According to ML-DFT (r2SCAN), La2ScWAu2In3 (Amm2) has a tensile modulus of 86 GPa. At the ML-r2SCAN+rVV10 shifted to the HSE06 gap level, Br6CeLi2 (No. 105) shows a refractive index for 589 nm light polarised normal to the c axis of 2.24. According to ML-r2SCAN+rVV10, a-Se84Si2Te14 (remark: a learned potential made the glass) has an avg. bond length of 2.428 Å. According to ML-DFT (r2SCAN), Y4CuAl (P4/mmm) has a root mean square (RMS) electron velocity on the Fermi surface of 3.27 ×10⁵ m/s. At the ML-r2SCAN+rVV10 level, MnPRb (No. 129) shows a stiffness coefficient c44 of 13.6 GPa. At the ML-DFT (r2SCAN) level, the neutral Va_O defect in O7TeZn8 (No. 140) (O-rich) shows a change in net magnetic moment of -0.01 μ_B. At the ML-DFT (r2SCAN) level, CsIn5S8 (No. 12) shows an arithmetic mean of the phonon frequencies of 174 cm⁻¹. According to ML-DFT (r2SCAN), Al6ZnAg2Pd5 (P3m1) has a transverse contraction ratio of 0.350. According to ML-HSE06 + spin-orbit coupling, In0.4375Al0.5625As/Zn0.8125Cd0.1875Te on InP(001) has a predicted band gap E_g of the first layer of 1.55 eV. At the ML-DFT (r2SCAN) level, Au3Ge4PdY2 (No. 115) shows a C_abs/V of a small sphere in water (400–700 nm) of 16.4 μm²/μm³. At the ML-r2SCAN+rVV10 shifted to the HSE06 gap level, C3H18N3Na3O9S3 (No. 148) shows an optical birefringence (λ → ∞) of 0.155. According to ML-r2SCAN+rVV10 with HSE06 band edges, tetragonal Cu2HgGeS4(001) with a cubic YPd3(110) overlayer (remark: this method failed a lab check) has a p-type Schottky barrier of 0.70 eV. At the ML-DFT (r2SCAN) level, PbSe24Sn2Ta12Zr6 (No. 125) shows an unscreened Drude plasma frequency ħω_p of 2.23 eV. At the ML-DFT (r2SCAN) level, AlRu3Zr2 (No. 194) shows an absorptive part of the interband relative permittivity at 1 eV of 52.5. According to ML-DFT (r2SCAN), Ca3Mg4Sc (No. 123) has a reflectivity (550 nm) of 55.7 %. At the ML-DFT (r2SCAN) level, BiIn2NaPd14Zn2 (No. 9) shows an unscreened Drude plasma frequency ħω_p of 3.14 eV.